1. Ni3PdSi6 (R-3m, No. 166), neutral Si vacancy, Si-rich limit: ML-r²SCAN defect formation energy 1.13 eV
2. TiSi2 (111) [Fddd]/trigonal BaMg2P2 (0001) stack: ML-r2SCAN+rVV10 with HSE06 band edges (remark: this method failed a lab check) electron barrier 0.45 eV
3. Nb2ZrN3 (P-3m1, No. 164): ML-r²SCAN estimated band gap 0.00 eV
4. LaPb3 contact to H-terminated diamond (111): ML-r2SCAN with HSE06 band edges (remark: this method failed a lab check) electron barrier 4.53 eV